Please note that all values here are machine-learned estimates of the indicated method's results, not actual calculations or measurements. Some random noise has been added.

ML-predicted r2SCAN segregation energy for the Te_Si substitutional defect at the interface of Si(110) with an overlayer of Lu (remark: an idealized interface): about -2.1 eV.
Within ML-predicted r2SCAN, the segregation energy for the Ta2B/Si(001) interface with a single Pt interstitial (remark: an idealized interface) comes to -2.2 eV.
Next is an interstitial F atom at an interface site in the Tl/SiGe(110) stack (remark: an idealized interface), where ML-predicted r2SCAN puts the segregation energy per atom (most stable interface position minus a position inside the semiconductor) at about -1.90 eV.
The interface segregation energy that ML-predicted r2SCAN assigns to W at an interstitial site at an interface site in the YPd3/Si(001) stack (remark: an idealized interface) is -2.6 eV.
Estimated segregation energy (minimum dopant energy over interface sites minus its energy within the semiconductor) for substitutional Sb on the Si site located at the Si(001)/W boundary (remark: an idealized interface) (ML-predicted r2SCAN): -1.0 eV.
For TiRh3 (relaxed from COD 1537861) on Si(001) with Te substituting for Si at the interface (remark: an idealized interface), the energy of segregation (dopant at the optimal interface site minus dopant in the semiconductor) expected from ML-predicted r2SCAN is -1.8 eV.
Going by ML-predicted r2SCAN, the bulk-to-interface transfer energy (dopant energy at the best interface site minus that in the semiconductor) for Pb (fcc) on SiGe(110) with interstitial Pd at the interface (remark: an idealized interface) should be about -1.51 eV.
This section concerns Te substituting for Si at the interface between YGa6 and Si(001) (remark: an idealized interface), whose best-site segregation energy in ML-predicted r2SCAN is -1.9 eV.
Going by ML-predicted r2SCAN, the energy of segregation (dopant at the optimal interface site minus dopant in the semiconductor) for a single In atom replacing Si at the boundary between Si(110) and a film of TaNi2Ga (remark: an idealized interface) should be about -1.3 eV.
The entry for the Se_Si substitutional defect at the interface of Cu on Si(111) (remark: an idealized interface) records the ML-predicted r2SCAN interface segregation energy (lowest-energy interface site minus semiconductor bulk site) as -1.5 eV.
Turning to one Cl atom in an interstitial position at the plane of contact between Pt3Si (cementite type) and SiGe(110) (remark: an idealized interface), the ML-predicted r2SCAN best-site segregation energy (interface minus semiconductor interior) amounts to -4.1 eV.
In the ML-predicted r2SCAN description of the Al/Si(111) heterointerface hosting Bi on the Si sublattice (remark: an idealized interface), the segregation energy is -1.02 eV.
For a system consisting of Ni2Si on Ge(111) with an extra Hf atom between lattice sites at the interface (remark: an idealized interface), the ML-predicted r2SCAN segregation energy (final minus initial energy as the dopant leaves the semiconductor interior for the best interface site) is -3.2 eV.
